Estimates, from a fitted model

For each compound: ML-estimated highest zone-center phonon frequency [cm^-1]; ML-estimated heat conductivity [W/(cm K)]; ML-estimated melting point [K]
Ag12Ba4Rb6Se13: 184 0.00445 1157
YbV0.95P0.05O4: 930 0.0394 2013
Al0.08In0.92N: 650 0.304 1663
Al3GdLa4O12: 761 0.0351 2216
LuMnH7: 2107 0.0357 963
Ca0.4V0.6CrO4: 942 0.0279 1412
Ca3Mn1.73Ni0.27O6: 687 0.0287 1938
CdSiAg2Te4: 353 0.0057 984
TiC0.7125N0.2375: 656 0.427 3226
AlMg2EuH9: 1800 0.0373 876
La5P2O10Br: 906 0.0197 1981
Co0.96Ni0.04: 282 1.03 1673
NbCs3O4: 765 0.0088 1270
CaMn2As0.2P1.8: 341 0.0416 1612
CaAlGeH: 1210 0.0433 1055
KBr0.96I0.04F6: 575 0.0091 469